Compound & Symmetry & System & Theory & Remark & Result \\
\hline
O6 Rh1 Sr2 Ta1 & I4/m & Ti replacing Ta & ML-HSE06 & further charges may be stable & (0/-) CTL above the VBM 0.43 eV \\
cubic silicon(111) with an orthorhombic AlO2H(100) overlayer & - & - & ML-r²SCAN+rVV10 with HSE06 band edges & - & VBO (AlO2H − Si) -4.08 eV \\
(100) Cd3 Te4 Tl2 surface & C2/c & - & ML-r²SCAN+rVV10 & - & valence band maximum below the vacuum level 4.62 eV \\
(001) As2 Mg3 O8 surface & P2_1/c & from the bulk band edges & ML-r2SCAN & - & valence band maximum below the vacuum level 7.37 eV \\
Cu1 Ta5 Zn3 & I4mm & - & ML-PBEsol & - & ρ(300 K) 32.9 μΩ-cm \\
amorphous Hf39La31Zr30 oxynitride with 83% N & - & - & ML-r²SCAN+rVV10 & a learned potential made the glass & elastic modulus 118 GPa \\
K1 O3 P1 & P2_1/c & H interstitial, in the growth regime where the defect forms most readily & ML-r²SCAN with HSE06 band edges & further charges may be stable & formation energy for E_F in the middle of the band gap 1.42 eV \\
Mn1 Se4 Zn2 & C2/m & - & ML-r2SCAN & without LO-TO splitting & highest Γ-point phonon frequency 248 cm^-1 \\
film of monoclinic Co2Al9(101) on rhombohedral barium hexafluorosilicate (10-10) & - & - & ML-r²SCAN+rVV10 & this method failed a lab check & ideal work of separation 0.37 J/m² \\
Cd3SnO4 & Cmcm & - & ML-r²SCAN+U & - & predicted band gap E_g 0.35 eV \\
Ag1 Mg1 Se3 Y1 & Cm & Ag on the Mg site & ML-HSE06 & further charges may be stable & (0/-) CTL above the VBM 0.11 eV \\
Fr5Li2ZnCr3F18 & P4/n & - & ML-r²SCAN+U & - & shear modulus 21.5 GPa \\
amorphous Hf0.73La0.16Ti0.11O1.92 & - & - & ML-r2SCAN & a learned potential made the glass & DC dielectric constant 20.8 \\
HgMgS (Hg content 6.25%)/Al0.3125Ga0.6875As0.625P0.375, (001) orientation, at the in-plane lattice constant of GaAs & - & - & ML-HSE06 with spin–orbit coupling & this method failed a lab check & VBO (Hg0.0625Mg0.9375S − Al0.3125Ga0.6875As0.625P0.375) -2.01 eV \\
Bi2 Cr1 K3 S6 & C2/m & - & ML-r²SCAN+rVV10 & - & predicted band gap E_g 1.86 eV \\
Ba7IrAu3 & Cm & - & ML-r2SCAN & - & bulk modulus 17.1 GPa \\
Cu3 Nb1 S1 Se3 & R3m & at a temperature of 300 K & ML-r2SCAN & - & κ_L (isotopically pure) 5.3 W m⁻¹ K⁻¹ \\
amorphous silicon yttrium oxynitride (Si0.83Y0.17O0.998N0.612) & - & - & an ML model of a learned potential & - & density 3.11 g cm⁻³ \\
CaNb on amorphous ZrO2 & - & - & ML-r2SCAN & a learned potential made the glass; this method failed a lab check & effective work function 3.54 eV \\
Zr6PtZn & I4/mmm & - & ML-r2SCAN & - & ΔE_f -0.34 eV/atom \\
Ta5B6 on top of zinc oxide (0001) & - & - & ML-r²SCAN with HSE06 band edges & this method failed a lab check & n-type Schottky barrier height -0.55 eV \\
Be2 Mg1 Te3 & Amm2 & - & ML-r2SCAN & - & orientation-averaged linear expansion coefficient α(300 K) 8.0 ×10⁻⁶ K⁻¹ \\
film of Al0.7Tm0.3O1.5 on 4H-SiC & - & - & ML-r²SCAN with hybrid band edges & a learned potential made the glass; this method failed a lab check; 4f levels left out & conduction band offset (barrier for electrons) 0.84 eV \\
amorphous Te0.86Si0.14 & - & - & ML-r²SCAN+D3 & a learned potential made the glass & formation energy E_f 0.08 eV/atom \\